These calculated values have been blurred a little, so none is exact

formula	space group	case	method	remark	result
monoclinic HfO2	-	first-neighbour pair formed by C on the O sublattice and N on the O sublattice	approximate HSE06	a level of C_O–N_O may be missing	ε(+3/+2) above the valence band maximum 2.65 eV
rutile GeO2	P42/mnm	Si_Ge-V_Ge pair	approximate HSE06	the host may rearrange around Si_Ge–v_Ge(0); Si_Ge–v_Ge can rearrange into a lower defect	ε(0/-2) above the valence band maximum 1.71 eV
β-Ga2O3	C2/m	V_Ga vacancy beside In at a Ga site	approximate HSE06	In_Ga–v_Ga can rearrange into a lower defect	thermodynamic 0/-1 level above the valence band 1.17 eV